crystal	space group	system	functional	average electron effective mass [m0]
CuGaFeO4	P4_122, No. 91	-	ML-r2SCAN+U	5
Na2HgSiS2Se2	Fmm2	-	ML-r2SCAN+rVV10	0.3
Li2Cr3TaS8	Pmn2_1, No. 31	-	ML-DFT-r2SCAN	1.2
Li6GeI8	Fm-3m, No. 225	-	ML-DFT-r2SCAN	0.5
La2AgInTe5	Cmc2_1, No. 36	-	ML-r2SCAN+rVV10	0.4
Cs2SmYS4	Pmma, No. 51	-	ML-DFT-r2SCAN	0.5
BaAl4O7	C2/c, No. 15	-	ML-HSE06 with spin-orbit coupling where it matters, over all directions	0.4
Gd4Hf3TiTe14	P-1, No. 2	-	ML-DFT-r2SCAN	1.4
Na2SrZn2Cl8	R-3m, No. 166	-	ML-DFT-r2SCAN	0.5
K4RhPCl12	P4/mmm	-	ML-r2SCAN+rVV10	1.1
Si3Se2S4	Fdd2, No. 43	-	ML-r2SCAN+rVV10	1.1
Sr2VZn3GaN6	I-4, No. 82	-	ML-DFT-r2SCAN	1.3
Rb2Br2NO3	Cmmm	-	ML-DFT-r2SCAN	4
ZnO2	P2_1/c, No. 14	-	ML-DFT-r2SCAN	1.4
SrMn2P2	I4/mmm, No. 139	-	ML-DFT-r2SCAN	0.6
CsNa(OH)2	I4/mcm, No. 140	-	ML-DFT-r2SCAN	0.4
KRb2NaSm4Ta2O13	C2/c, No. 15	-	ML-DFT-r2SCAN	2.4
Pu3Sc3Tl2V2Cl22	Pnma, No. 62	-	ML-r2SCAN+U	31
SrSnTeO6	P-31c, No. 163	-	ML-DFT-r2SCAN	0.4
Sr3LaSb3O12	R3m	-	ML-DFT-r2SCAN	0.4
AgGe2AsS6	C2/c, No. 15	-	ML-r2SCAN+rVV10	0.8
Li4Mn3Ti5O16	P1	-	ML-r2SCAN+U	8
Ca4AgTa3O12	Im-3m, No. 229	-	ML-DFT-r2SCAN	0.7
Ca3GaP3	Pnma, No. 62	-	ML-r2SCAN+rVV10	0.4
Cs2NiPd3F12	C2/m	-	ML-r2SCAN+rVV10	3
NaYW2O8	I-4, No. 82	-	ML-r2SCAN, without spin-orbit coupling, over all directions	2.5
Ba3WO6	R-3	-	ML-r2SCAN+rVV10	1.1
YFeO2I	P6_3cm, No. 185	-	ML-DFT-r2SCAN	6
MnGeO3(SO4)	P-3	carriers: electrons	ML-HSE06 with spin-orbit coupling where it matters, over all directions	3
K2ZrI2Br4	C2/m, No. 12	-	ML-r2SCAN+rVV10	2.1
KBeZn2BSe6	Imm2, No. 44	-	ML-r2SCAN+rVV10	0.6
HgHBr	C2, No. 5	-	ML-r2SCAN+rVV10	0.4